| Formula | Functional | Remark | Density [g/cm³] |
|---|---|---|---|
| Ti–Hf–Sc–O glass (19.4 at.% Ti, 10.9 at.% Hf, 3.7 at.% Sc and 66 at.% O) | ML-r²SCAN+rVV10 | a learned potential made the glass | 5.84 |
| amorphous Si70Zr20P10 oxide | ML-r²SCAN+rVV10 | a learned potential made the glass | 2.75 |
| amorphous Al44Pt34Si22 oxide | ML-r²SCAN+rVV10 | a learned potential made the glass | 4.80 |
| WSe glass (atomic ratio W:Se = 87:13) | ML-r²SCAN+rVV10 | a learned potential made the glass | 16.10 |
| amorphous Hf51Zr26La14Al9 oxide | ML-r²SCAN+rVV10 | a learned potential made the glass | 7.48 |
| Hf–Ti–Zr–Ga–O glass (25.3 at.% Hf, 3.7 at.% Ti, 2.4 at.% Zr, 2.4 at.% Ga and 66.3 at.% O) | ML-r²SCAN+rVV10 | a learned potential made the glass | 8.43 |
| amorphous Sn66Pb21Zn13 oxide | ML-r²SCAN+rVV10 | a learned potential made the glass | 6.82 |
| GeAsSe glass (atomic ratio Ge:As:Se = 28:68:4) | ML-r²SCAN+rVV10 | a learned potential made the glass | 4.91 |